# Values estimated by a neural network for real and hypothetical materials (not calculations)

Y₉In₃Bi₄As₆Pt₂ [C2]
functional: ML-r2SCAN
E_f: -1.18 eV/atom

Y₆Al₃Zn₄Si₃Ag [P4̄m2]
functional: ML-r2SCAN
plasma frequency ωp: 2.72 eV

Pr₆AlSi₇Te₃S₂₁ [P2₁/c]
functional: ML-r²SCAN+rVV10
remark: without LO-TO splitting
highest Γ-point phonon frequency: 621 cm-1

Mg₂GaCr₃Se₈ [R3̄m]
functional: ML-HSE06
optical dielectric constant: 7.93

Pa-3 ZnSe2(100) on I-42d ZnSnAs2(110)
functional: ML-r²SCAN+rVV10
remark: this method failed a lab check
W_sep: 0.70 J m⁻²

Dy₃Al₅O₁₂ garnet, Dy self-interstitial, in the growth that favours it most
functional: ML-r²SCAN with HSE06 band edges
remark: further charges may be stable
formation energy ΔEf with the Fermi level at the center of the bandgap: 3.16 eV

LiSnCl₃ (112̄3) [R3c]
functional: ML-r²SCAN+rVV10
E_surf: 0.26 J m⁻²

CaSe [I4/m]
functional: ML-r²SCAN+rVV10
remark: without LO-TO splitting
highest Γ-point phonon frequency: 220 cm-1